Estimates for ideal, clean interfaces

Calculations on InOF(011) (Fddd)/SrZrN2(10-14) (R-3m) with surrogate r2SCAN+rVV10 yield a work of separation per unit area of 1.5 J/m².
With surrogate r2SCAN+rVV10, we obtain for Ag(100) (Fm-3m)/NbAs(101) (I4_1md) a work of separation per unit area of 1.9 J/m².
Calculations on Co(111) (Fm-3m)/PtTe2(0001) (P-3m1) with surrogate r2SCAN+rVV10 yield a work of separation per unit area of 1.8 J/m².
Calculations on Pa(110) (I4/mmm)/Au(111) (Fm-3m) with surrogate r2SCAN+rVV10 yield a work of separation per unit area of 3.4 J/m².
Calculations on FeAl6(100) (Cmcm)/Mo(110) (Im-3m) with surrogate r2SCAN+rVV10 yield a work of separation per unit area of 4 J/m².
Calculations on Rh(111) (Fm-3m)/PbTe(110) (Fm-3m) with surrogate r2SCAN+rVV10 (remark: this method failed a lab check: work of separation) yield a work of separation per unit area of 1.7 J/m².
Calculations on LaPt2(110) (Fd-3m)/Nb3Al2C(110) (P4_132) with surrogate r2SCAN+rVV10 yield a work of separation per unit area of 3.6 J/m².
With surrogate r2SCAN+rVV10, we obtain for Co2FeSi(100) (Fm-3m)/Si(111) (Fd-3m) (remark: this method failed a lab check: work of separation) a work of separation per unit area of 3.4 J/m².
Calculations on Na(110) on a Sr-ended SrZrO3(010) (orthorhombic perovskite structure) substrate with surrogate r2SCAN+rVV10 (remark: this method failed a lab check: a work of adhesion's change between two substrates) yield an interface separation energy of 0.5 J/m².
Calculations on TaC(100) (Fm-3m)/Nb5Si3(100) (I4/mcm) with surrogate r2SCAN+rVV10 yield a work of separation per unit area of 3 J/m².
With surrogate r2SCAN+rVV10, we obtain for ScB12(111) (Fm-3m)/HfMo2(111) (Fd-3m) a work of separation per unit area of 7.9 J/m².
Calculations on Ti5Se4(110) (I4/m)/GaBO3(10-14) (R-3c) with surrogate r2SCAN+rVV10 (remark: this method failed a lab check: work of separation) yield a work of separation per unit area of 0.8 J/m².
Calculations on Nb3Si2(100) (P4/mbm)/PtTe(0001) (R-3m) with surrogate r2SCAN+rVV10 yield a work of separation per unit area of 2.1 J/m².
Calculations on ErMg(100) (Pm-3m)/Ir3Ge7(100) (Im-3m) with surrogate r2SCAN+rVV10 yield a work of separation per unit area of 3.3 J/m².
Calculations on Ir2Si(001) (Pnma)/CoPt(001) (P4/mmm) with surrogate r2SCAN+rVV10 yield a work of separation per unit area of 4.2 J/m².
With surrogate r2SCAN+rVV10, we obtain for SnF3(100) (Fm-3m)/MgCl2(0001) (P-3m1) a work of separation per unit area of 0.2 J/m².